tetragonal Pt7Ti (space group I4/mmm), (001) facet
functional: an ML model of the study of adsorption in HSE06 (starting from r²SCAN's structures)
adsorption energy of S by HSE06: -1.64 eV

tetragonal Sn4CaCu2 (space group I4/mmm), (001) facet
functional: an ML model of the study of adsorption in HSE06+D4 (starting from r²SCAN's structures)
adsorption energy of O by HSE06+D4: 0.40 eV

tetragonal Al4Ni15Mn (space group P4/mmm), (115) facet
functional: ML-r2SCAN meta-GGA
adsorption energy of H by r2SCAN: -0.86 eV

HfZr6N8 (space group Fm-3m), (100) surface
functional: ML-r2SCAN meta-GGA
adsorption energy of F by r2SCAN: -2.27 eV

trigonal InBi4Te7 (space group P-3m1), (0001) facet
functional: ML-RPBE
adsorption energy of N by RPBE: 2.10 eV

monoclinic TiCu3CsS4 (space group P2_1/m), (20-1) facet
functional: ML-RPBE
adsorption energy of H by RPBE: 1.02 eV

monoclinic Mn3S4 (space group C2/m), (001) facet
functional: ML-r2SCAN meta-GGA
adsorption energy of S by r2SCAN: 0.10 eV

monoclinic BeRh2Sm2 (space group C2/c), (110) facet
functional: ML-r2SCAN meta-GGA
adsorption energy of C by r2SCAN: 2.07 eV

cubic LaSe (space group Fm-3m), (100) facet
functional: ML-r2SCAN meta-GGA
adsorption energy of N by r2SCAN: 0.33 eV

V5Mn4Rh (space group P4/mmm), (111) surface
functional: ML-RPBE
adsorption energy of N by RPBE: -1.89 eV

tetragonal Cu8Ru (space group I4/mmm), (114) facet
functional: ML-r2SCAN meta-GGA
adsorption energy of NH3 by r2SCAN: -0.98 eV

BaNb2O6 (space group Pbam), (010) surface
functional: ML-RPBE
adsorption energy of CO by RPBE: -0.24 eV

LaMgCoCu3Ir9 (space group P-3m1), (01-11) surface
functional: ML-RPBE
adsorption energy of O by RPBE: -0.32 eV

orthorhombic HfY4Sr2Ge2N7 (space group Cmc2_1), (010) facet
functional: an ML model of the study of adsorption in HSE06+D4 (starting from r²SCAN's structures)
adsorption energy of F by HSE06+D4: -2.44 eV

tetragonal SnS2 (space group P4_2/mnm), (210) facet
functional: ML-RPBE
adsorption energy of N by RPBE: 1.98 eV

monoclinic Ti8LaP2 (space group C2/m), (310) facet
functional: ML-RPBE
adsorption energy of N by RPBE: -3.18 eV

orthorhombic PbPdMn4 (space group Immm), (011) facet
functional: ML-BEEF-vdW, on RPBE's structures
adsorption energy of H by BEEF-vdW: -0.35 eV

CdO (space group P63mc), (10-10) surface
functional: an ML model of the study of adsorption in HSE06 (starting from r²SCAN+U's structures)
adsorption energy of CO by HSE06: -0.58 eV

tetragonal AlMnPt2 (space group I4/mmm), (112) facet
functional: ML-RPBE
adsorption energy of H by RPBE: -0.23 eV

BeNb2O6 (space group C2/m), (20-1) surface
functional: an ML model of the study of adsorption in HSE06 (starting from r²SCAN's structures)
adsorption energy of OH by HSE06: 2.21 eV

rhombohedral CaHfSN (space group R3m), (10-14) facet
functional: ML-RPBE
adsorption energy of N by RPBE: 0.28 eV

FeNi5Si (space group P4/mmm), (110) surface
functional: an ML model of the study of adsorption in HSE06 (starting from r²SCAN+rVV10's structures)
adsorption energy of H by HSE06: -0.84 eV

rhombohedral VMgLa2O6 (space group R-3), (10-14) facet
functional: an ML model of the study of adsorption in HSE06+D4 (starting from r²SCAN's structures)
adsorption energy of H by HSE06+D4: -0.62 eV

orthorhombic Ga6Mn6Sc (space group Imm2), (010) facet
functional: an ML model of the study of adsorption in HSE06+D4 (starting from r²SCAN's structures)
adsorption energy of S by HSE06+D4: -2.36 eV

trigonal Zn2CuPtNa2 (space group P3m1), (11-20) facet
functional: ML-RPBE
adsorption energy of CO by RPBE: -0.98 eV

monoclinic Al2GaAs3 (space group Cc), (010) facet
functional: an ML model of the study of adsorption in HSE06 (starting from r²SCAN+rVV10's structures)
adsorption energy of CO by HSE06: -0.53 eV

monoclinic GaHgLuO4 (space group C2/m), (001) facet
functional: ML-r2SCAN meta-GGA
adsorption energy of O by r2SCAN: 3.78 eV

Sr3Hf2Zr2Ni6As8 (space group I4/mmm), (100) surface
functional: ML-r2SCAN meta-GGA
adsorption energy of CO by r2SCAN: -2.17 eV

hexagonal Ru3Cu2Ga3Sm5La (space group P6/mmm), (11-21) facet
functional: ML-r2SCAN meta-GGA
adsorption energy of C by r2SCAN: 1.71 eV

cubic ScZr7N8 (space group Fm-3m), (100) facet
functional: ML-RPBE
adsorption energy of C by RPBE: 3.04 eV

tetragonal Hg3CaTe4 (space group I-42m), (102) facet
functional: ML-RPBE
adsorption energy of H by RPBE: 1.05 eV

La4TiVGaC6 (space group I-4m2), (100) surface
functional: ML-r2SCAN meta-GGA
adsorption energy of HCOO by r2SCAN: -3.56 eV